Predictions of a model fitted to DFT for known or invented materials.

When terbium(III) oxide on top of 1L molybdenum disulfide is calculated with ML-r2SCAN with hybrid band edges (remark: a learned potential made the glass; this method failed a lab check; 4f levels left out), the conduction-edge offset (insulator minus the semiconductor) is 3.25 eV.

We ran an ML model of a dielectric-dependent hybrid + spin-orbit coupling on a Ba₀.₅Sr₀.₅ZrO₃/strontium zirconate heterostructure on a (001) KTa₀.₅Sb₀.₅O₃ substrate (remark: this method failed a lab check) and found that its VBO (first layer − the second layer) is 0.08 eV.

When amorphous HfZrTiOx (Hf:Zr:Ti = 53:26:21) is calculated with ML-r2SCAN+rVV10 (remark: a learned potential made the glass), the Young's modulus is 142 GPa.

When Zr₀.₅Tb₀.₅O₁.₂₇N₀.₃₂ on top of 4H-SiC is calculated with ML-r2SCAN with hybrid band edges (remark: a learned potential made the glass; this method failed a lab check; 4f levels left out), the conduction-edge offset (insulator minus the semiconductor) is -0.06 eV.